Estimates, from a fitted model

For each compound: ML-estimated ΔH_f [eV atom⁻¹]; ML-estimated compression modulus [GPa]; ML-estimated volume per atom V₀ [Å³]; ML-estimated polycrystalline Young's modulus [GPa]; ML-estimated linear thermal expansion coefficient [10⁻⁶ K⁻¹]
Bi$_{2}$CoMnO$_{6}$ -1.48 111 12.14 129 11.1
Ru$_{2}$O$_{3}$ -1.00 275 10.34 255 7.2
I41/a InH4NCl4 -0.88 14.0 17.23 18.9 30.0
RuMg -0.02 125 15.69 145 12.0
R32 Ca3In4O9 -2.42 136 13.48 144 9.9
Na2NiCl4 -1.64 24.2 22.0 32.1 31.8
Co$_{3}$Te$_{4}$ -0.19 73 20.0 98 13.6
Rb$_{5}$ReF$_{9}$ -2.85 30.4 19.39 32.7 27.3
P4/nmm MgHBr -1.07 20.8 18.53 38.2 26.4
Co$_{4.06}$Nb$_{8.94}$ -0.13 203 15.60 183 9.0
LiTi$_{3}$ 0.04 78 17.24 97 13.2
KHSe -0.81 14.0 25.5 17.3 29.3
FeHf -0.29 163 15.66 239 7.1
Ca$_{2}$NiTe$_{8}$O$_{21}$ -1.47 51 14.18 84 13.8
orthorhombic ClGaO (No. 59) -1.89 36.6 17.56 62 16.1
trigonal RhTeF (No. 156) -1.06 60 17.98 64 13.6